Estimates, from a fitted model

# ML-estimated static dielectric constant; ML-estimated band gap [eV]
K4Ag2TeO6 is 8.3 2.4
ScZnPO is 19.6 1.8
Sr2Ti2MnO7 is 34.8 2.4
Y4NiMoS10 is 15.8 1.3
Zn0.4Cd0.6GeAs2 (I-42d) is 14.8 0.8
PbBr2O6 (P21) is 10.7 3.9
Sc2FeCoO6 is 19.4 1.7
Ba4GdB3O10 is 11.8 5.4
YbTiNbO6 (Pbcn) is 26.8 3.8
Li3Y3B4O12 is 10.1 6.5
K3Nd6BrO10 is 15.4 4.5
CaNiP1.92As0.08O7 is 8.2 4.7
CuZrTa2O8 is 30.4 2.2
promethium(III) sulfide is 19.2 2.7
ScAlTeO6 is 13.4 4.6
Cd4ErBi3O10 is 24.4 2.8
AlHg2Cl7 is 6.8 4.0
NaLiSi2O5 is 5.7 7.3
Ba6Pr3Ta3WO21 is 35.5 3.7
CeTlMo2O8 is 15.4 2.3
Ag2.96H0.04TeIO4 is 10.2 2.1
Rb2As2PbO7 is 14.4 3.9
MgSiTa2O8 (P2/c) is 16.7 4.9
Li0.01Ag0.99BiW2O8 is 34.7 2.9
BaCaGe is 27.1 0.8
BaBr2·H2O (Pnma) is 8.2 5.9
SbH5 is 6.4 5.7
Sr5Ta3SbO15 is 25.8 4.3
CsEu(S2O5)2 is 7.7 2.3
CoSeIrO6 is 8.9 1.8
Zn4LaAu3O10 is 12.5 2.0
KTa0.94Nb0.06O3 is 534 3.4